Calculated results with some random noise added

[approximate HSE06] wurtzite GaN [P63mc], Zn on Ga's site next to interstitial Ga (remark: Zn_Ga–Ga_i(+2) has rearranged away from the named sites): pairing energy (Fermi energy at mid-gap, positive if bound) = 3.45 eV
[approximate HSE06] α-Al2O3 [R-3c], C on O's site next to Zr on Al's site: pairing energy ((C_O–Zr_Al)³⁺ from C_O²⁺ + Zr_Al⁺, positive if bound) = -0.21 eV
[approximate HSE06] hexagonal La2O3 [P-3m1, trigonal], Si–Si defect pair (Si_La–Si_La): pairing energy (Fermi energy at mid-gap, positive if bound) = -0.13 eV
[approximate HSE06] monoclinic HfO2, Sr–Sn defect pair (Sr_Hf–Sn_Hf): pairing energy (Fermi energy at mid-gap, positive if bound) = 0.49 eV
[approximate HSE06] β-Ga2O3 [C2/m], Al on Ga's site next to F on O's site: pairing energy (Fermi energy at mid-gap, positive if bound) = 0.33 eV
[approximate HSE06] 4H-SiC, B–Al defect pair (B_C–Al_Si): pairing energy ((Al_Si–B_C)²⁻ from Al_Si⁻ + B_C⁻, positive if bound) = -1.03 eV
[approximate HSE06] GaAs, Si–As defect pair (Si_Ga–As_Ga): pairing energy ((As_Ga–Si_Ga)²⁺ from As_Ga⁺ + Si_Ga⁺, positive if bound) = 0.08 eV
[approximate HSE06] AlN, Y–Ti defect pair (Y_Al–Ti_Al): pairing energy (Fermi energy at the valence band edge, positive if bound) = -0.27 eV
[approximate HSE06] ordered Hf0.5Zr0.5O2 [Pc, monoclinic], Y–Ga defect pair (Y_Zr–Ga_Hf), ordered mixed crystal (remark: Ga_Hf–Y_Zr(-4) can rearrange into a lower defect; some electrons of Ga_Hf–Y_Zr(-4) may be the host's own; the host may rearrange around Ga_Hf–Y_Zr(-4); some electrons of Ga_Hf(-3) may be the host's own; the host may rearrange around Ga_Hf(-3)): pairing energy ((Ga_Hf–Y_Zr)⁴⁻ from Ga_Hf³⁻ + Y_Zr⁻, positive if bound) = -0.79 eV
[approximate HSE06] Si, Te–S defect pair (Te_Si–S_Si): pairing energy ((S_Si–Te_Si)⁰ from S_Si⁰ + Te_Si⁰, positive if bound) = 2.3 eV
[approximate HSE06] CuAu-I ordered In0.5Ga0.5As [P-4m2, tetragonal], vacancy–Be defect pair (V_Ga–Be_Ga), ordered mixed crystal (remark: Be_Ga–v_Ga can rearrange into a lower defect; v_Ga can rearrange into a lower defect): pairing energy (Fermi energy at mid-gap, positive if bound) = 0.05 eV
[approximate HSE06] β-Si3N4, O–C defect pair (O_N–C_N) (remark: C_N–O_N(-2) has rearranged away from the named sites; the host may rearrange around C_N–O_N(-2); the host may rearrange around O_N(-3); some electrons of O_N(-3) may be the host's own): pairing energy (Fermi energy at the conduction band edge, positive if bound) = -1.67 eV